Machine-learning estimates, not calculations

formula; space group; system; theory; migration barrier [eV]
ordered ferroelectric HfZrO₄; -; migration of the iron interstitial, net charge 0; surrogate DFT-r2SCAN; 1.11
zinc-blende InP; -; diffusion of the W_In-V_In complex, net charge 0; ML-estimated DFT-r2SCAN; 2.31
3C-SiC; -; migration of the iron interstitial, singly positive; ML-estimated DFT-r2SCAN; 2.14
orthorhombic Si₂N₂O; -; migration of the titanium interstitial, singly positive; estimated DFT-HSE06; 0.77
ZnSe; F-43m; Zr migration by the interstitial mechanism, zinc-blende, charge +2; ML-predicted DFT-r2SCAN; 1.32
monoclinic HfO₂; -; migration of the vanadium interstitial, triply positive; ML-DFT-r2SCAN; 2.58
zircon-type HfSiO₄; -; migration of the copper interstitial, net charge 0; ML-DFT-r2SCAN; 0.2
rock-salt NTi; Fm-3m; vacancy-assisted diffusion of substitutional K on Ti sites; ML-predicted DFT-r2SCAN; 3.99
diamond-cubic C; -; diffusion of the Pd_C-V_C complex, doubly positive; surrogate DFT-r2SCAN; 8.57
zinc-blende GaSb; -; migration of the boron interstitial, singly negative; ML-estimated DFT-HSE06; 0.81
TiC; Fm-3m; Zr migration by the vacancy mechanism, rock-salt, on Ti's site, paired with a vacancy of Ti; estimated DFT-r2SCAN; 5.18
α-quartz GeO₂; -; migration of the yttrium interstitial, triply positive; estimated DFT-r2SCAN; 0.52